* monoclinic SGeTe (C2/m): ML-r2SCAN+rVV10 imaginary part of the dielectric constant due to interband transitions at 2 eV 3.6
* cubic NiHgGe (F-43m): ML-DFT-r2SCAN imaginary part of the dielectric constant due to interband transitions at 2 eV 17
* rhombohedral Hf2IrN (R-3m): ML-DFT-r2SCAN imaginary part of the dielectric constant due to interband transitions at 2 eV 16
* KFeAl (Imma): ML-DFT-r2SCAN imaginary part of the dielectric constant due to interband transitions at 2 eV 13
* orthorhombic La2Ag4In5 (Immm): ML-DFT-r2SCAN imaginary part of the dielectric constant due to interband transitions at 2 eV 20
* V3RhN (Cmcm): ML-DFT-r2SCAN imaginary part of the dielectric constant due to interband transitions at 2 eV 32
* SrCa4Ge3 (P4/mmm): ML-DFT-r2SCAN imaginary part of the dielectric constant due to interband transitions at 2 eV 11
* trigonal Pd3AuSn2 (P-3m1): ML-DFT-r2SCAN imaginary part of the dielectric constant due to interband transitions at 2 eV 11
* monoclinic SrLaMgScTe4 (Pm): ML-r2SCAN+rVV10 imaginary part of the dielectric constant due to interband transitions at 2 eV 2.1
* cubic FeLa6Al (Fm-3m): ML-DFT-r2SCAN imaginary part of the dielectric constant due to interband transitions at 2 eV 23
* rhombohedral Au4Pd3 (R-3m): ML-DFT-r2SCAN imaginary part of the dielectric constant due to interband transitions at 2 eV 15
* ZrRu2Ga2 (P1): ML-DFT-r2SCAN imaginary part of the dielectric constant due to interband transitions at 2 eV 24